ML-r²SCAN predicts that L21 Co2CrIn has a reflectance at 550 nm of 55 %.
ML-r²SCAN predicts that orthorhombic Nb3Sn5 (space group #44) has a reflectance at 550 nm of 51 %.